Surrogate-model predictions

ML-predicted r2SCAN+rVV10 predicts that Fm3̄m YSb(100) grown on P4₂/mnm V₈N(110) has an interface separation energy of 2.6 J/m².
ML-predicted r2SCAN+rVV10 predicts that Pm3̄m TiRu(111) grown on F4̄3m GaSb(110) (remark: this method failed a lab check: work of separation) has an interface separation energy of 3.03 J/m².
ML-predicted r2SCAN+rVV10 gives I4₁md NbAs(001) grown on P6₃/mmc V₂AlC(0001) an interface separation energy of 4.83 J/m².
ML-predicted r2SCAN+rVV10 gives I4/mmm TiAl₃(101) grown on Pnma MoO₃(100) (remark: this method failed a lab check: work of separation) an interface separation energy of 2.88 J/m².